Estimates, from a fitted model

Columns: ML-estimated Poisson's ratio σ; ML-estimated linear thermal expansion coefficient [10⁻⁶/K]
NdNbGe3: 0.24 11.1
Pd3Tl2Se2: 0.35 18.6
Ni4Ag9.3Sn2.7: 0.36 17.4
InSbAsP: 0.31 10.9
ZnMgNi2Sb2: 0.30 14.4
MgP: 0.25 11.7
TaC0.8415Ge0.1485 (Fm-3m): 0.26 7.5
CrBNi (Fm-3m): 0.25 10.0